Machine-learning estimates, not calculations

According to ML-estimated HSE, a Li–As defect pair (Li$_\text{Al}$–As$_\text{N}$) in wurtzite aluminium nitride (remark: shallow levels aren't counted) has a transition level above valence band (+1/0) of 1.93 eV. At the ML-estimated HSE level, a H–Cl defect pair (H$_\text{i}$–Cl$_\text{i}$) in carbon [Fd$\bar{3}$m, no. 227] (remark: shallow levels aren't counted) shows a transition level above valence band (0/-1) of 5.04 eV. At the ML-predicted HSE level, a N–La defect pair (N$_\text{O}$–La$_\text{Y}$) in cubic yttrium(III) oxide [Ia$\bar{3}$, no. 206] (remark: shallow levels aren't counted) shows a transition level above valence band (+4/+2) of 1.24 eV. At the ML-predicted HSE level, a vacancy–Ti defect pair (V$_\text{S}$–Ti$_\text{Zn}$) in sphalerite (zinc(II) sulfide) (remark: shallow levels aren't counted) shows a transition level above valence band (-1/-2) of 3.21 eV. At the surrogate HSE level, S on Si's site next to vanadium (V, which isn't a vacancy) on C's site in 4H-SiC [P63mc] (remark: shallow levels aren't counted) shows a transition level above valence band (+1/0) of 2.47 eV. According to surrogate HSE, a Ti–C defect pair (Ti$_\text{Zr}$–C$_\text{Zr}$) in monoclinic zirconium oxide (remark: shallow levels aren't counted) has a transition level above valence band (0/-1) of 3.75 eV. At the ML-estimated HSE level, an Y–In defect pair (Y$_\text{Hf}$–In$_\text{Hf}$) in monoclinic hafnium dioxide (remark: shallow levels aren't counted) shows a transition level above valence band (+1/0) of 0.28 eV. According to ML-estimated HSE, a Ti–I defect pair (Ti$_\text{In}$–I$_\text{O}$) in bixbyite indium sesquioxide [Ia$\bar{3}$, no. 206] (remark: shallow levels aren't counted) has a transition level above valence band (+4/+2) of 0.38 eV. According to estimated HSE, a Mo–Mg defect pair (Mo$_\text{B}$–Mg$_\text{B}$) in h-boron nitride (remark: shallow levels aren't counted) has a transition level above valence band (+2/+1) of 1.36 eV. At the ML-HSE level, a vacancy–Ca defect pair (V$_\text{Si}$–Ca$_\text{Si}$) in zirconium(IV) silicate [I4$_1$/amd, no. 141] (remark: shallow levels aren't counted) shows a transition level above valence band (+1/0) of 0.9 eV. According to ML-estimated HSE, As on O's site next to interstitial Li in theta-Al2O3 [C2/m] (remark: shallow levels aren't counted) has a transition level above valence band (+1/0) of 2.56 eV. At the ML-estimated HSE level, a Fe–vacancy defect pair (Fe$_\text{i}$–V$_\text{O}$) in B4 zinc monoxide (remark: shallow levels aren't counted) shows a transition level above valence band (+4/+3) of 0.28 eV. According to estimated HSE, a Co–Sr defect pair (Co$_\text{i}$–Sr$_\text{In}$) in ZB indium monophosphide (remark: shallow levels aren't counted) has a transition level above valence band (+1/0) of 0.6 eV. According to ML-estimated HSE, a Li–I defect pair (Li$_\text{Ga}$–I$_\text{N}$) in hexagonal gallium mononitride (remark: shallow levels aren't counted) has a transition level above valence band (+1/0) of 0.64 eV. At the surrogate HSE level, a S–Ni defect pair (S$_\text{O}$–Ni$_\text{Ge}$) in α-quartz germanium oxide (remark: shallow levels aren't counted) shows a transition level above valence band (-1/-2) of 3.82 eV. At the estimated HSE level, a Na–Be defect pair (Na$_\text{Si}$–Be$_\text{Si}$) in quartz (silicon(IV) oxide) [P3$_2$21, no. 154] (remark: shallow levels aren't counted) shows a transition level above valence band (-1/-2) of 3.62 eV. At the ML-estimated HSE level, a Mg–Mg defect pair (Mg$_\text{Sn}$–Mg$_\text{Sn}$) in rutile tin(IV) oxide (remark: shallow levels aren't counted) shows a transition level above valence band (+1/0) of 0.09 eV. At the surrogate HSE level, Na on Ga's site next to a vacancy of P in zinc-blende GaP [F-43m] (remark: shallow levels aren't counted) shows a transition level above valence band (+1/-1) of 0.72 eV. According to ML-predicted HSE, a Cu–vacancy defect pair (Cu$_\text{i}$–V$_\text{O}$) in A-type lanthanum(III) oxide (remark: shallow levels aren't counted) has a transition level above valence band (+4/+3) of 1.5 eV. According to ML-HSE, a Zr–As defect pair (Zr$_\text{Ce}$–As$_\text{O}$) in fluorite cerium(IV) oxide (remark: shallow levels aren't counted) has a transition level above valence band (+1/-1) of 2.12 eV. According to surrogate HSE, an Y–Ga defect pair (Y$_\text{Hf}$–Ga$_\text{Si}$) in hafnon (hafnium(IV) silicate) (remark: shallow levels aren't counted) has a transition level above valence band (-1/-2) of 1.28 eV. At the ML-estimated HSE level, a Mn–Ga defect pair (Mn$_\text{i}$–Ga$_\text{As}$) in zinc-blende gallium monoarsenide [F$\bar{4}$3m, no. 216] (remark: shallow levels aren't counted) shows a transition level above valence band (+1/0) of 0.31 eV. According to estimated HSE, Ga on Si's site next to In on Si's site in zinc-blende SiGe [F-43m] (an ordered alloy) (remark: shallow levels aren't counted) has a transition level above valence band (-1/-2) of 0.23 eV. According to ML-estimated HSE, Se on O's site next to interstitial N in HfZrO4 [Pc] (an ordered alloy) (remark: shallow levels aren't counted) has a transition level above valence band (+5/+4) of 1.14 eV.